Estimates, from a fitted model

For each compound: ML-estimated lattice thermal conductivity [W/mK]; ML-estimated average volume per atom [Å³/atom]
Na2Sr11In6P14 1.49 25.9
KSr9MnAl3As10 0.99 27.9
Ce2NiIn8 2.24 24.0
Nb0.95Ta0.05CoSn 8.2 17.54
Hf3Bi4Pd4 (I-42m) 3.03 23.2
Nd4Se7Te 1.55 25.3
AlV4Se8 2.98 19.73
ZnZr(NiSb)2 3.07 18.34
CaCdBi2 1.01 28.9
Ag3As0.1Sb0.9S4 0.309 23.5
K2Mg5As4 2.69 25.4
EuScAl 3.63 26.5
Ta0.81Co0.99Cr0.01Sb 2.91 17.69
Ba3SnMg3 1.06 36.9
TlZnSb 1.19 26.4
La0.89Fe4Bi9.015Sb3.005 0.86 25.2